{"compound": "YPuRh4Zn2", "space_group": "P4/mmm", "method": "ML-r2SCAN", "dip position in the reflection spectrum [nm]": 457}
{"compound": "hexagonal Y4Zr3Te6Se2", "space_group": "No. 187", "method": "ML-r2SCAN+rVV10", "dip position in the reflection spectrum [nm]": 470}
{"compound": "cubic Hf2NiCu", "space_group": "No. 225", "method": "ML-r2SCAN", "dip position in the reflection spectrum [nm]": 476}
{"compound": "tetragonal CaMnAs2", "space_group": "No. 129", "method": "ML-r2SCAN", "dip position in the reflection spectrum [nm]": 503}
{"compound": "Y6Ir5Rh", "space_group": "Fd-3m", "method": "ML-r2SCAN", "dip position in the reflection spectrum [nm]": 437}
{"compound": "tetragonal La2MgPt4Zn3", "space_group": "No. 115", "method": "ML-r2SCAN", "dip position in the reflection spectrum [nm]": 462}
{"compound": "cubic VTe4", "space_group": "No. 229", "method": "ML-r2SCAN", "dip position in the reflection spectrum [nm]": 521}
{"compound": "Pd2Th", "space_group": "P63/mmc", "method": "ML-r2SCAN", "dip position in the reflection spectrum [nm]": 542}
{"compound": "tetragonal U3Cu12Ga", "space_group": "No. 123", "method": "ML-r2SCAN", "dip position in the reflection spectrum [nm]": 487}
{"compound": "tetragonal Sr2NiGa3Ge4", "space_group": "No. 115", "method": "ML-r2SCAN", "dip position in the reflection spectrum [nm]": 514}
{"compound": "trigonal Sr9Fe6Cu4SiAg2", "space_group": "No. 157", "method": "ML-r2SCAN", "dip position in the reflection spectrum [nm]": 514}
{"compound": "rhombohedral SrPd7Sn2P2", "space_group": "No. 160", "method": "ML-r2SCAN", "dip position in the reflection spectrum [nm]": 560}
{"compound": "tetragonal Ba9NbBi8O28", "space_group": "No. 139", "method": "ML-r2SCAN+rVV10", "dip position in the reflection spectrum [nm]": 668}
{"compound": "monoclinic NbSe3", "space_group": "No. 11", "method": "ML-r2SCAN+rVV10", "dip position in the reflection spectrum [nm]": 517}
{"compound": "monoclinic Dy4PTe2Se", "space_group": "No. 10", "method": "ML-r2SCAN+rVV10", "dip position in the reflection spectrum [nm]": 463}
{"compound": "monoclinic Zr4IrCu3", "space_group": "No. 15", "method": "ML-r2SCAN", "dip position in the reflection spectrum [nm]": 406}
{"compound": "Sc3Ti4Cu2Si2As2", "space_group": "P-1", "method": "ML-r2SCAN", "dip position in the reflection spectrum [nm]": 493}
{"compound": "tetragonal Ga2Sb5", "space_group": "No. 123", "method": "ML-r2SCAN", "dip position in the reflection spectrum [nm]": 548}
{"compound": "rhombohedral SrN2As2", "space_group": "No. 166", "method": "ML-r2SCAN+rVV10", "dip position in the reflection spectrum [nm]": 514}
{"compound": "rhombohedral Ba10Mg30In6Pd", "space_group": "No. 160", "method": "ML-r2SCAN", "dip position in the reflection spectrum [nm]": 533}
{"compound": "LaNiSn5", "space_group": "P4/mmm", "method": "ML-r2SCAN", "dip position in the reflection spectrum [nm]": 461}
{"compound": "rhombohedral AgGd4N3", "space_group": "No. 166", "method": "ML-r2SCAN", "dip position in the reflection spectrum [nm]": 476}
{"compound": "cubic ScPdRhGa", "space_group": "No. 216", "method": "ML-r2SCAN", "dip position in the reflection spectrum [nm]": 494}
{"compound": "rhombohedral Sc4Rh2NiIn", "space_group": "No. 166", "method": "ML-r2SCAN", "dip position in the reflection spectrum [nm]": 541}